Surrogate-model predictions

crystal & theory & remark & ideal work of separation [J m-2] \\
\hline
ZrGe (001) (Pnma)/Nb$_{2}$AlC (0001) (P6$_{3}$/mmc) interface & ML-estimated r2SCAN+rVV10 & - & 3.91 \\
Au (110) (Fm$\bar{3}$m)/BaTe$_{2}$ (112) (I4/mcm) interface & ML-estimated r2SCAN+rVV10 & this method failed a lab check: work of separation & 1.28 \\
Y$_{3}$Ge$_{5}$ (010) (Fdd2)/RuB$_{2}$ (001) (Pmmn) interface & ML-estimated r2SCAN+rVV10 & - & 3.23 \\
Zr$_{2}$InN (0001) (P6$_{3}$/mmc)/Nb$_{6}$C$_{5}$ (021) (C2/m) interface & ML-estimated r2SCAN+rVV10 & - & 3.75 \\
Mn$_{2}$Au (110) (I4/mmm)/Xe (111) (Fm$\bar{3}$m) interface & ML-estimated r2SCAN+rVV10 & this method failed a lab check: work of separation & 0.21 \\
LaMg (110) (Pm$\bar{3}$m)/BaAg$_{5}$ (0001) (P6/mmm) interface & ML-estimated r2SCAN+rVV10 & - & 1.85 \\
Pd (111) (Fm$\bar{3}$m)/Li$_{2}$Se (111) (Fm$\bar{3}$m) interface & ML-estimated r2SCAN+rVV10 & this method failed a lab check: work of separation & 1.13 \\
Ru (10$\bar{1}$0) (P6$_{3}$/mmc)/Ti$_{2}$GaN (10$\bar{1}$0) (P6$_{3}$/mmc) interface & ML-estimated r2SCAN+rVV10 & - & 3.05 \\
CuAl$_{2}$ (110) (I4/mcm)/Fe$_{3}$Al$_{2}$Si$_{3}$ (001) (P$\bar{1}$) interface & ML-estimated r2SCAN+rVV10 & this method failed a lab check: work of separation & 3.35 \\
Cr(110) on YF3(001) (β-YF3 structure) & ML-estimated r2SCAN+rVV10 & this method failed a lab check: a work of adhesion's change between two substrates & 0.94 \\
R-3m Ti5Al2C3(0001) on R-3m Sr3P2O8(0001) & ML-estimated r2SCAN+rVV10 & this method failed a lab check: work of separation & 0.68 \\
Ta (110) (Im$\bar{3}$m)/Pt$_{3}$Ge (211) (I4/mcm) interface & ML-estimated r2SCAN+rVV10 & - & 5.11 \\
Lu (0001) (P6$_{3}$/mmc)/TiSi (110) (Pnma) interface & ML-estimated r2SCAN+rVV10 & - & 2.86 \\
Zr (0001) deposited on β-gallia-type Al$_{2}$O$_{3}$ (100) & ML-estimated r2SCAN+rVV10 & this method failed a lab check: a work of adhesion's change between two substrates & 1.33 \\
TiB$_{2}$ (0001) (P6/mmm)/Rb$_{2}$PtS$_{2}$ (001) (Immm) interface & ML-estimated r2SCAN+rVV10 & this method failed a lab check: work of separation & 0.74 \\
Nb$_{2}$B$_{3}$ (010) (Cmcm)/Rb$_{2}$CaH$_{4}$ (001) (I4/mmm) interface & ML-estimated r2SCAN+rVV10 & this method failed a lab check: work of separation & 0.55 \\
Pb(001) on TaN-ended TaN(10−11) (tungsten carbide structure) & ML-estimated r2SCAN+rVV10 & this method has passed no lab check, and failed one on pairs that react & 1.59 \\
Cmcm ZrTe5(010) on R-3m RbTmS2(0001) & ML-estimated r2SCAN+rVV10 & this method failed a lab check: work of separation & 0.35 \\
BaTiO$_{3}$ (100) (P4mm)/ZnAs$_{2}$ (100) (P2$_{1}$/c) interface & ML-estimated r2SCAN+rVV10 & - & 0.56 \\
LaNi$_{2}$ (100) (Fd$\bar{3}$m)/BaAg$_{5}$ (11$\bar{2}$1) (P6/mmm) interface & ML-estimated r2SCAN+rVV10 & - & 2 \\
Ir (110) (Fm$\bar{3}$m)/CoSi (110) (P2$_{1}$3) interface & ML-estimated r2SCAN+rVV10 & - & 4.5 \\
Y$_{2}$C$_{3}$ (110) (I$\bar{4}$3d)/BaSnO$_{3}$ (110) (Pm$\bar{3}$m) interface & ML-estimated r2SCAN+rVV10 & this method failed a lab check: work of separation & 3.32 \\
HfW$_{2}$ (100) (Fd$\bar{3}$m)/Ta (100) (Im$\bar{3}$m) interface & ML-estimated r2SCAN+rVV10 & - & 5.55 \\
Ti (10$\bar{1}$0) (P6$_{3}$/mmc)/MoB$_{2}$ (10$\bar{1}$4) (R$\bar{3}$m) interface & ML-estimated r2SCAN+rVV10 & - & 5.32 \\